Estimates, from a fitted model

# ML-estimated heat of formation [eV/atom]; ML-estimated melting point [K]; ML-estimated thermal conductivity κ [W/(m K)]; ML-estimated θ_D [K]
Gd2Mn2O7 -2.9 2000 4.2 526
Bi0.22Cr0.78O2 -1.9 1400 2.7 443
NiAg2SnSe4 -0.28 900 0.57 168
ScCO3 -2.7 1600 9 578
NiO2 (nickel(IV) oxide) -0.77 1300 61 472
HfAl1.17Zn1.83 -0.42 1500 46 380
MnAs2 (P6/mmm) -0.26 1100 7.6 336
Ba3Sb2 (tribarium diantimonide) -1.2 1600 0.9 158
NbCuH3O5 (P-1) -1.6 1000 2.2 409
PdBr -0.36 760 8 158
NaIO2 -1.0 750 1.7 219
BaSb2Se2I2Br2 -0.9 750 0.40 137
NaH2Cl3 -1.2 340 1.5 232
SrCoN3 -0.29 1200 4.3 321
CaBe13 -0.07 1700 55 1061
LaSn2 -0.72 1500 12 218
TlIO2F2 -1.1 540 0.50 151
Rb2AgLaCl6 -2.1 860 0.46 162
HgAl2F8 -3.2 900 2.3 356
CaAl1.7Cu0.3 -0.33 1200 36 426
Gd0.4La0.6CoO2.968 -2.6 1900 3.7 452
Pr6Ru6Pb2O25 -2.2 1700 2.0 404
GdCo0.25Cu0.75O2.968 -2.4 1700 3.5 403
K2Si3SeO10 -2.4 1100 1.8 443